All results below come from a machine-learned surrogate that estimates what the named method would give; none is a calculation or measurement. Some random noise has been added.

The energy of segregation (dopant at the optimal interface site minus dopant in the semiconductor) that ML-r2SCAN assigns to a single N atom replacing Si placed at the Zr5Ge3-on-Si(001) interface (remark: an idealized interface) is -3.52 eV.
For anatase TiO2 containing vanadium substituting for Ti and the Zr-on-Ti substitution as nearest neighbours, the pair binding energy (neutral charge states, negative if unbound) at the ML-HSE06 level of theory is 0.87 eV.
The ML-HSE06 value of the pair stabilization energy (energy saved by combining two neutral defects into a neutral complex) for Mo occupying one Ge site with a substitutional Ti atom as its nearest neighbour in germanium is 0.9 eV.
The ML-r2SCAN result for the solute segregation energy (energy with the dopant at its preferred interface site less that with it in the semiconductor) of an interface between GdSi2 and Si(110) containing a single Cu interstitial (remark: an idealized interface) is -1.69 eV.
Estimated dopant segregation energy (best interface site relative to the semiconductor interior, negative if the interface is preferred) for Bi occupying one Si site at the Nb3In/Si(111) interface (remark: an idealized interface) (ML-r2SCAN): -0.8 eV.
